Machine-learning estimates, not calculations

compound; functional; remark; result
film of B2 HoRh(100) on tetragonal BaAl2Te4(100); ML-estimated r2SCAN+rVV10; this method failed a lab check: work of separation; work per unit area to separate the interface into two free surfaces 1.81 J m-2
film of monoclinic YTaO4(001) on cubic Si(110); ML-estimated r2SCAN+rVV10; -; work per unit area to separate the interface into two free surfaces 1.23 J m-2
film of orthorhombic Co2Si(001) on tetragonal FeNi(100); ML-estimated r2SCAN+rVV10; -; work per unit area to separate the interface into two free surfaces 5.45 J m-2
film of δ-NbN(100) on cubic HfRu(100); ML-estimated r2SCAN+rVV10; -; work per unit area to separate the interface into two free surfaces 5.07 J m-2
film of pyrochlore Bi2Ru2O7(111) on trigonal HfS2(0001); ML-estimated r2SCAN+rVV10; this method failed a lab check: work of separation; work per unit area to separate the interface into two free surfaces 0.77 J m-2
film of trigonal NiTe2(0001) on cubic NaCl(100); ML-estimated r2SCAN+rVV10; this method failed a lab check: work of separation; work per unit area to separate the interface into two free surfaces 0.21 J m-2
I4/mcm Zr2Ni(110) on R3m InSe(0001); ML-estimated r2SCAN+rVV10; this method failed a lab check: work of separation; work per unit area to separate the interface into two free surfaces 2.19 J m-2
Pt(111) on OsB2(110) (ruthenium diboride structure); ML-estimated r2SCAN+rVV10; this method has passed no lab check, and failed one on pairs that react; reversible work per unit area to separate the interface into two free surfaces 4.14 J m-2
film of tetragonal Ta2B(001) on hexagonal SrCuAs(10-10); ML-estimated r2SCAN+rVV10; this method failed a lab check: work of separation; work per unit area to separate the interface into two free surfaces 2.37 J m-2
film of fcc Al(111) on orthorhombic TiSi(110); ML-estimated r2SCAN+rVV10; -; work per unit area to separate the interface into two free surfaces 2.17 J m-2
Au(001) on PtSi(111) (MnP structure); ML-estimated r2SCAN+rVV10; this method has passed no lab check, and failed one on pairs that react; reversible work per unit area to separate the interface into two free surfaces 2.35 J m-2
film of tetragonal Nb5Si3(101) on L12 CuAu3(111); ML-estimated r2SCAN+rVV10; -; work per unit area to separate the interface into two free surfaces 3.07 J m-2
film of CrB-type TaB(010) on cubic ScPtSb(110); ML-estimated r2SCAN+rVV10; this method failed a lab check: work of separation; work per unit area to separate the interface into two free surfaces 3.22 J m-2
film of cubic BaNbO3(110) on rhombohedral NaInSe2(11-20); ML-estimated r2SCAN+rVV10; this method failed a lab check: work of separation; work per unit area to separate the interface into two free surfaces 1.56 J m-2
film of fcc Ag(100) on tetragonal ZnGa2S4(100); ML-estimated r2SCAN+rVV10; this method failed a lab check: work of separation; work per unit area to separate the interface into two free surfaces 0.81 J m-2
Ni(001)/BaSO4(100) interface; ML-estimated r2SCAN+rVV10; this method failed a lab check: a work of adhesion's change between two substrates; reversible work per unit area to separate the interface into two free surfaces 0.71 J m-2